IrAg2Si2 (I4/mmm)
functional: ML-r2SCAN
mean imaginary part of the interband dielectric function from 800 to 2500 nm: 20.5

Ti2SrAg2 (P4/mbm)
functional: ML-r2SCAN
mean imaginary part of the interband dielectric function from 800 to 2500 nm: 34.4

AlAu2Zn2 (P31m)
functional: ML-r2SCAN
mean imaginary part of the interband dielectric function from 800 to 2500 nm: 20.2

Al2BaPt (R-3m)
functional: ML-r2SCAN
mean imaginary part of the interband dielectric function from 800 to 2500 nm: 21.3

HfTiCu2 (P4/mmm)
functional: ML-r2SCAN
mean imaginary part of the interband dielectric function from 800 to 2500 nm: 37.2

Ir4PSi (P4/mmm)
functional: ML-r2SCAN
mean imaginary part of the interband dielectric function from 800 to 2500 nm: 14.7

Ir5Mo2Rh (Amm2)
functional: ML-r2SCAN
mean imaginary part of the interband dielectric function from 800 to 2500 nm: 46.9

Ni3RuV2 (Cmmm)
functional: ML-r2SCAN
mean imaginary part of the interband dielectric function from 800 to 2500 nm: 59.8

Mo4Zn3Zr2 (P41212)
functional: ML-r2SCAN
mean imaginary part of the interband dielectric function from 800 to 2500 nm: 52.5

B3Co5In2Ta2Zn (P63/mmc)
functional: ML-r2SCAN
mean imaginary part of the interband dielectric function from 800 to 2500 nm: 35.2

C2GaNb4Sb (P-6m2)
functional: ML-r2SCAN
mean imaginary part of the interband dielectric function from 800 to 2500 nm: 38.8

GeNa4Te5 (I4/m)
functional: ML-r2SCAN+rVV10
mean imaginary part of the interband dielectric function from 800 to 2500 nm: 10.0

La3Ni2PtIn3 (P-62m)
functional: ML-r2SCAN
mean imaginary part of the interband dielectric function from 800 to 2500 nm: 31.2

Hf2Ni7 (C2/m)
functional: ML-r2SCAN
mean imaginary part of the interband dielectric function from 800 to 2500 nm: 54.1

GaIn3La8 (Cmc21)
functional: ML-r2SCAN
mean imaginary part of the interband dielectric function from 800 to 2500 nm: 49.1

Mo5Zr (C2/m)
functional: ML-r2SCAN
mean imaginary part of the interband dielectric function from 800 to 2500 nm: 43.9

AuLa3ORh (P21/m)
functional: ML-r2SCAN
mean imaginary part of the interband dielectric function from 800 to 2500 nm: 26.2

GaMnSc6 (P-6m2)
functional: ML-r2SCAN
mean imaginary part of the interband dielectric function from 800 to 2500 nm: 35.7

Ga2Si2Sr3 (Immm)
functional: ML-r2SCAN
mean imaginary part of the interband dielectric function from 800 to 2500 nm: 8.7

BBaNPd (P4/nmm)
functional: ML-r2SCAN
mean imaginary part of the interband dielectric function from 800 to 2500 nm: 9.2

Ti2YZn3 (P6/mmm)
functional: ML-r2SCAN
mean imaginary part of the interband dielectric function from 800 to 2500 nm: 34.4

Al4Cr2Nb (I4/mmm)
functional: ML-r2SCAN
mean imaginary part of the interband dielectric function from 800 to 2500 nm: 28.9

BRe3 (Cmcm)
functional: ML-r2SCAN
mean imaginary part of the interband dielectric function from 800 to 2500 nm: 46.9

AlZn (Cm)
functional: ML-r2SCAN
mean imaginary part of the interband dielectric function from 800 to 2500 nm: 53.4